Estimates for ideal, clean interfaces

compound	functional	remark	result
tetragonal TiAlN2(110) [rock salt (100)] on top of rhombohedral GeTe(11-20)	ML-predicted r²SCAN+rVV10	this method failed a lab check: work of separation	work of interfacial separation 0.85 J m-2
Imma BaPbO3(110) on I-42d MgSiAs2(100)	ML-predicted r²SCAN+rVV10	-	work of interfacial separation 2.47 J m-2
I4mm BaSrTi2O6(110) [perovskite (100)] on Pmc21 AlInN2(010) [wurtzite (10-10)]	ML-predicted r²SCAN+rVV10	-	work of interfacial separation 1.42 J m-2
R-3m CuGaO2(01-12) on Fm-3m GeTe(100)	ML-predicted r²SCAN+rVV10	-	work of interfacial separation 0.56 J m-2
Ir(001)/NiSi(111)	ML-predicted r²SCAN+rVV10	this method has passed no lab check, and failed one on pairs that react	work of separation (WoS) 4.89 J m-2
cubic V3Sb(110) on top of tetragonal Ga2AsP(100) [zincblende (110)]	ML-predicted r²SCAN+rVV10	this method failed a lab check: work of separation	work of interfacial separation 4.01 J m-2
Ni(001)/WSi2(110)	ML-predicted r²SCAN+rVV10	this method has passed no lab check, and failed one on pairs that react	work of separation (WoS) 4.69 J m-2
cubic NbO(100) on top of Heusler Co2MnSn(100)	ML-predicted r²SCAN+rVV10	-	work of interfacial separation 5.16 J m-2
pyrochlore La2Zr2O7(110) on top of cubic BaF2(110)	ML-predicted r²SCAN+rVV10	-	work of interfacial separation 0.64 J m-2
cubic LaPb3(111) on top of rhombohedral RbLuO2(0001)	ML-predicted r²SCAN+rVV10	this method failed a lab check: work of separation	work of interfacial separation 0.43 J m-2
TaN(10-10) (P-62m) on top of cubic MgAl2O4(111)	ML-predicted r²SCAN+rVV10	this method failed a lab check: work of separation	work of interfacial separation 3.89 J m-2
cubic FeSi(110) on top of monoclinic BaBiO3(111)	ML-predicted r²SCAN+rVV10	-	work of interfacial separation 2.83 J m-2